CsKHgO2 in I4mm by ML-DFT-r2SCAN -> m_dh* 5.5 mₑ
monoclinic Ca3In2Sb4 in No. 15 by ML-r2SCAN+rVV10 -> m_dh* 0.290 mₑ
monoclinic NaAgGeS3 in No. 9 by ML-r2SCAN+rVV10 -> m_dh* 2.00 mₑ
orthorhombic RbK3Br4 in No. 65 by ML-r2SCAN+rVV10 -> m_dh* 4.9 mₑ
Sr4Mg5Sn2Mo2O21 in P21/c by ML-DFT-r2SCAN -> m_dh* 9.2 mₑ
triclinic As11H13N11 in No. 2 by ML-r2SCAN+rVV10 -> m_dh* 4.6 mₑ
orthorhombic CaS2O6 in No. 31 by ML-r2SCAN+U -> m_dh* 9.0 mₑ
monoclinic CrAsBr6 in No. 5 by ML-r2SCAN+U+rVV10 -> m_dh* 3.74 mₑ
triclinic C14H32N2O8As2 in No. 2 by ML-r2SCAN+rVV10 -> m_dh* 11.8 mₑ
VCrTiO6 in P42nm by ML-DFT-r2SCAN -> m_dh* 4.6 mₑ
Tl4SnSe4 in C2/c by ML-r2SCAN+rVV10 -> m_dh* 1.71 mₑ
trigonal NiMo2H12W in No. 156 by ML-r2SCAN+U -> m_dh* 4.7 mₑ
orthorhombic CuAsO2(PO4) in No. 60 by ML-r2SCAN+U -> m_dh* 10.0 mₑ
triclinic BaH4P2O6 in No. 2 by ML-r2SCAN+rVV10 -> m_dh* 10.6 mₑ
Au10H16BrCuN4S2 in C2/c by ML-r2SCAN+rVV10 -> m_dh* 2.20 mₑ
NaLiY2Cl8 in Cmmm by ML-r2SCAN+rVV10 -> m_dh* 4.3 mₑ
trigonal NaSrLaF6 in No. 143 by ML-DFT-r2SCAN -> m_dh* 13.1 mₑ
trigonal RbNpCl6 in No. 163 by ML-r2SCAN+rVV10 -> m_dh* 13.0 mₑ
monoclinic N40H26Ba2O8 in No. 15 by ML-r2SCAN+rVV10 -> m_dh* 8.6 mₑ
monoclinic Zn2ZrF8 in No. 12 by ML-DFT-r2SCAN -> m_dh* 7.6 mₑ
tetragonal Ba4Sb2O in No. 107 by ML-r2SCAN+rVV10 -> m_dh* 0.90 mₑ
orthorhombic CaLaAgSe3 in No. 63 by ML-DFT-r2SCAN -> m_dh* 1.47 mₑ
CoFeTeO6 in C2/c by ML-r2SCAN+U -> m_dh* 4.9 mₑ
pyrochlore Cd2Nb2O7 by ML-DFT-r2SCAN -> m_dh* 9.4 mₑ
triclinic CsBa3Mn7C3N9O3 in No. 2 by ML-DFT-r2SCAN -> m_dh* 4.8 mₑ
LiBaF4 in P21/c by ML-DFT-r2SCAN -> m_dh* 10.5 mₑ
tetragonal Mn2Cr12Bi2Te2O29 in No. 102 by ML-r2SCAN+U -> m_dh* 7.1 mₑ
monoclinic VH14C17S2O4 in No. 14 by ML-r2SCAN+rVV10 -> m_dh* 10.9 mₑ
orthorhombic CsAu2Br2I in No. 63 by ML-r2SCAN+rVV10 -> m_dh* 1.59 mₑ
monoclinic Na2VOF4 in No. 9 by ML-r2SCAN+U -> m_dh* 22.7 mₑ
monoclinic Be(NH3)2I2 in No. 12 by ML-r2SCAN+rVV10 -> m_dh* 2.93 mₑ
orthorhombic CaTiGe3O9 in No. 35 by ML-DFT-r2SCAN -> m_dh* 3.76 mₑ